Crystal, Space group, Functional, Intraband plasma frequency [eV]
Ta₅As, C2/m, ML-r²SCAN, 3.63
Sr₈Co₃Pt₂, C2/m, ML-r²SCAN, 1.59
Ti₂Mo₂C₃, R3̄m, ML-r²SCAN, 4.38
Ti₂NiPt, P4/mmm, ML-r²SCAN, 5.05
Ga4Co6Ni2BiSb3, P21/m, ML-r²SCAN, 2.79
zirconium dialuminide, Pnma, ML-r²SCAN, 2.77
DyHf4N6, Cmcm, ML-r²SCAN, 2.92
YMgP₂, P4/nmm, ML-r2SCAN+rVV10, 4.44
Sr₂Ag₃Sn, Cm, ML-r²SCAN, 2.85
Ir₂TiAs, Pmn2₁, ML-r²SCAN, 2.57
CaPd₄Sn₂, P4₂/mnm, ML-r²SCAN, 4.38
Pd₂CoSe₄, P1̄, ML-r²SCAN, 2.84